Machine-learning estimates for materials that may not exist (not simulated directly)

We ran ML-r2SCAN on LiBa₄Si₄N₈F (P4nc) (T/K = 300) and found that its median velocity of the phonons responsible for heat conduction is 2.96 km/s. When the tin manganese nitride Sn₃Mn₂N₄ (C2/m) is calculated with ML-r2SCAN, the Fermi-level spin polarization magnitude is 0.4 %. When Hf₃Zr₃Ge₂Rh₈ (Pm) is calculated with ML-r2SCAN, the resistivity–mean free path product along the worst axis is 43.5 ×10⁻¹⁶ Ω m². We ran ML-r2SCAN, of the electrons alone, at long wavelengths on Sr2BeSi2O7 (P-421m) and found that its birefringence Δn is 0.016. We ran ML-r2SCAN and r2SCAN+rVV10 on CuIn₅Te₄S₄ (Cm) and found that its birefringence Δn is 0.118. When intermetallic MnRhAu₂ (P4/mmm) is calculated with ML-r2SCAN, the density of states at the Fermi level is 0.542 per eV per atom. We ran ML-r2SCAN+U on the lanthanum copper bismuth oxide La₁₅Cu₁₄Bi₅O₄₄ (Cmmm) and found that its predicted volume deformation potential of the band gap aV is 0.62 eV. We ran ML-r2SCAN on intermetallic Zn₂MoPt₁₀Au (I4̄2m) and found that its E_coh (SOC) is 4.83 eV/atom. When amorphous Sn-Ti-Zn-O (cation ratio Sn:Ti:Zn = 73:16:11) is calculated with ML-r2SCAN with HSE06's shift (remark: a learned potential made the glass; this method failed a lab check), the n(633 nm) is 2.098. We ran ML-r2SCAN+U on Mn₃ClF₅ (Cmmm) and found that its volume dependence of the magnetic moment, ∂ln m/∂ln V is 0.04. We ran ML-r2SCAN+rVV10 on the cesium barium neptunium sulfide CsBaNpS₄ (P1) and found that its electron DOS mass mde is 5.6 m0. We ran ML-r2SCAN on the lead iron aluminum oxide Pb₂FeAl₃O₈ (Pn3̄m) and found that its electron DOS mass mde is 14.5 m0. When the tantalum iridium germanide TaIr₄Ge₂ (R3̄c) is calculated with ML-r2SCAN, the spectral width of the hyperbolic regime is 0.000 eV. When the tantalum lutetium telluride TaLuTe₄ (P2/c) is calculated with ML-r2SCAN+U and HSE06, the integrated molar absorption coefficient of the strongest IR band is 316 km/mol. When Cs2PdI2F4 (I4/mmm) is calculated with ML-r2SCAN+rVV10 shifted to the HSE06 gap, the refractive index n (λ → ∞) is 2.31. We ran ML-r2SCAN on ZrAuAs (P-62m) and found that its average speed of sound is 2.13 km/s.